Output of a DFT surrogate for known or invented materials

[ML-r2SCAN+rVV10 with HSE06 band edges] orthorhombic GeS (001)/orthorhombic ZrO2 (110) junction: valence band offset ΔE_v (positive if lower in ZrO2) = 2.92 eV
[ML-r2SCAN with hybrid band edges] a-Ga0.7Er0.3O1.5–GaN interface (remark: a learned potential made the glass; this method failed a lab check; 4f levels left out): ΔE_c (Ga0.7Er0.3O1.5 relative to GaN) = 0.72 eV
[ML-r2SCAN+rVV10 with HSE06 band edges] molybdenum(IV) selenide (MoSe2) (P6_3/mmc), nickel substituting for molybdenum, growth conditions most conducive to defect formation (remark: further charges may be stable): E_form (E_F at midgap) = 2.46 eV
[an ML model of a dielectric-dependent hybrid with spin–orbit coupling] Ca0.5Sr0.5SnO3/SrSnO3 heterojunction, pseudomorphic on LaGa0.5Sc0.5O3(001) (remark: this method failed a lab check): conduction band offset ΔE_c (positive if lower in Sr0.5Ca0.5SnO3) = -0.23 eV
[ML-HSE06 with spin–orbit coupling] In0.0625Al0.9375As0.8125P0.1875/In0.125Al0.3125Ga0.5625As0.625P0.375 heterojunction, pseudomorphic on InP(001) (remark: this method failed a lab check): valence band offset ΔE_v (positive if lower in In0.125Al0.3125Ga0.5625As0.625P0.375) = -0.29 eV
[ML-r2SCAN+rVV10] monolayer Bi2Te3 on NiAl(110): rigid work of separation = 1.00 J/m²
[ML-DFT (r2SCAN)] Ni2Pd3Zn (Cmmm): enthalpy of formation = -0.16 eV atom⁻¹
[ML-HSE06 with spin–orbit coupling] Hg0.3125Zn0.6875S0.1875Se0.8125/Ga0.5625In0.4375As heterojunction, pseudomorphic on GaSb(001) (remark: this method failed a lab check): conduction band offset ΔE_c (positive if lower in Hg0.3125Zn0.6875S0.1875Se0.8125) = -0.14 eV
[ML-DFT (r2SCAN)] (011) Nb3B3RhW surface (Imm2): vacuum work function = 4.11 eV
[ML-r2SCAN with HSE06 band edges] ordered Ga0.5Al0.5As (R3m), manganese substituting for gallium (remark: further charges may be stable): (-1/0) thermodynamic transition level above the valence band edge = 0.37 eV
[ML-DFT (r2SCAN)] Ti (P63/mmc), dilute Ni solute: heat of solution with respect to the pure elemental solute = 0.26 eV
[ML-DFT (r2SCAN)] double perovskite ZnCa2WO6, Zn_Ca + Ca_Zn antisite pair, charge: 0: E_f (close antisite pair) = 1.70 eV
[ML-DFT (r2SCAN)] amorphous SiO2/HfO2 with an oxide layer of Gd (remark: a learned potential made the glass; this method failed a lab check; the HfO2 is largely crystalline): threshold voltage shift = -0.446 V
[ML-DFT (r2SCAN)] VHoMg (I4mm), (102) surface: surface formation energy = 1.18 J/m²
[ML-r2SCAN with HSE06 band edges] Na2CuSbS4 (I-4), interstitial Cu, in the growth that favours it most (remark: further charges may be stable): E_form (E_F at midgap) = 0.89 eV
[ML-r2SCAN+rVV10] glassy Si39.2Ba1.6O17.1N42 (remark: a learned potential made the glass): material density = 3.03 g/cm3
[an ML model of the study of adsorption in HSE06+D4 (starting from r2SCAN's structures)] (10-10) Li2AgZn3 surface (P6_3/mmc): CO adsorption energy (HSE06+D4) = -0.64 eV
[ML-r2SCAN+rVV10] Tl (0001) on top of LaB6 (111) (calcium hexaboride type) (remark: this method failed a lab check): interfacial cleavage energy = 0.82 J/m²
[ML-hybrid DFT (HSE06)] glassy Al21.9Si11Sc4.9O62.2 (remark: a learned potential made the glass): estimated electronic band gap taking tail states into account = 5.55 eV
[ML-DFT (r2SCAN)] crystalline CuRh gate electrode on a-HfSiO4 (remark: a learned potential made the glass; this method failed a lab check): effective metal work function = 5.05 eV
[ML-DFT (r2SCAN)] glassy Si26.3Y8Al3.8O45.2N16.7 (remark: a learned potential made the glass): formation energy per atom (ΔE_f) = -2.55 eV atom⁻¹
[ML-DFT (r2SCAN)] (102) Ni3CuSi2 surface (P4/mmm): surface formation energy = 1.62 J/m²
[an ML model of a dielectric-dependent hybrid with spin–orbit coupling] Pb0.5Sr0.5SnO3/K0.5Ag0.5Ta0.5Nb0.5O3 heterojunction, pseudomorphic on LSAT(001) (remark: this method failed a lab check): valence band offset ΔE_v (positive if lower in K0.5Ag0.5Ta0.5Nb0.5O3) = 0.32 eV
[ML-DFT (r2SCAN)] amorphous Ga22S67Se11 (remark: a learned potential made the glass): static relative permittivity ε_r = 8.1